Neural-network predictions for known or invented materials:

Task: estimate the ML-r2SCANh result for Cd4Mg13Tl2Te18 in Pmm2.
Answer: formation enthalpy -0.92 eV per atom

Task: estimate the ML-DFT-PBEsol result for Co5NaC9Se8 in Fmm2.
Answer: formation enthalpy -0.18 eV per atom